# Learned estimates of DFT results for real and hypothetical materials

| compound | functional | remark | ideal work of separation [J m⁻²] |
|---|---|---|---|
| ThSe3 in bilayer form | ML-r²SCAN+rVV10 | this method failed a lab check | 0.277 |
| AlSiS3 in bilayer form | ML-r²SCAN+rVV10 | this method failed a lab check | 0.246 |
| Th2SbSe2 in bilayer form | ML-r²SCAN+rVV10 | this method failed a lab check | 0.323 |
| PbP2Se4 in bilayer form | ML-r²SCAN+rVV10 | this method failed a lab check | 0.268 |
| stack of two Bi monolayers | ML-r²SCAN+rVV10 | this method failed a lab check | 0.374 |
| CsNi5Cl11 in bilayer form | ML-r²SCAN+rVV10 | this method failed a lab check | 0.231 |
| BiS2 in bilayer form | ML-r²SCAN+rVV10 | this method failed a lab check | 0.374 |
| bilayer CoPtTe4 | ML-r²SCAN+rVV10 | this method failed a lab check | 0.720 |
| bilayer FeBr2 | ML-r²SCAN+rVV10 | this method failed a lab check | 0.214 |
| CuNiGe4 in bilayer form | ML-r²SCAN+rVV10 | this method failed a lab check | 0.447 |
| bilayer CdC4N2H4Cl2 | ML-r²SCAN+rVV10 | this method failed a lab check | 0.323 |
| Na2Pd(OH)6 in bilayer form | ML-r²SCAN+rVV10 | this method failed a lab check | 0.602 |
| OsOI in bilayer form | ML-r²SCAN+rVV10 | this method failed a lab check | 0.305 |
| bilayer GeSe2 | ML-r²SCAN+rVV10 | this method failed a lab check | 0.262 |
| Ta2CS2 in bilayer form | ML-r²SCAN+rVV10 | this method failed a lab check | 0.385 |
| LiTa2S4 in bilayer form | ML-r²SCAN+rVV10 | this method failed a lab check | 0.395 |
| bilayer Ta3SeI7 | ML-r²SCAN+rVV10 | this method failed a lab check | 0.264 |
| CdF2 in bilayer form | ML-r²SCAN+rVV10 | this method failed a lab check | 0.380 |
| bilayer VOsS4 | ML-r²SCAN+rVV10 | this method failed a lab check | 0.372 |
| Sr(OH)2 in bilayer form | ML-r²SCAN+rVV10 | this method failed a lab check | 0.477 |
| VLiP2S6 in bilayer form | ML-r²SCAN+rVV10 | this method failed a lab check | 0.236 |
| CuC3NH4I in bilayer form | ML-r²SCAN+rVV10 | this method failed a lab check | 0.224 |
| MnBi2Te4 in bilayer form | ML-r²SCAN+rVV10 | this method failed a lab check | 0.301 |
| CoPO3F in bilayer form | ML-r²SCAN+rVV10 | this method failed a lab check | 0.331 |
| CdF(OH) in bilayer form | ML-r²SCAN+rVV10 | this method failed a lab check | 0.547 |
| YTe in bilayer form | ML-r²SCAN+rVV10 | this method failed a lab check | 0.393 |
| YS3 in bilayer form | ML-r²SCAN+rVV10 | this method failed a lab check | 0.328 |
| TaFeTe3 in bilayer form | ML-r²SCAN+rVV10 | this method failed a lab check | 0.334 |
| Gd2TeBr2 in bilayer form | ML-r²SCAN+rVV10 | this method failed a lab check | 0.232 |
| Al3S4 in bilayer form | ML-r²SCAN+rVV10 | this method failed a lab check | 0.301 |
| bilayer Ti2PSe2 | ML-r²SCAN+rVV10 | this method failed a lab check | 0.374 |